Machine-learning estimates, not calculations

carborundum in P6_3mc, vacancy-mediated oxygen diffusion on the carbon sublattice, 4H, q=-2 by ML-estimated r2SCAN => migration barrier 3.9 eV
tetragonal strontium titanium oxide in I4/mcm, complex of an arsenic-for-oxygen substitution and a zirconium-for-titanium substitution by surrogate HSE06 (remark: shallow levels aren't counted) => (3+/+) thermodynamic transition level above the valence band edge 1.69 eV